Predictions of a model fitted to DFT for real and hypothetical materials (not simulated directly):

* Mo(110) on B-ended HfB2(0001) (aluminium diboride structure): ML-r2SCAN+rVV10 (remark: this method failed a lab check) separation work 6.12 J/m^2
* Zr(0001)/TiSi-terminated Mn5Si3-structured Ti₅Si₃(101̄1) stack: ML-r2SCAN+rVV10 (remark: this method failed a lab check) separation work 3.67 J/m^2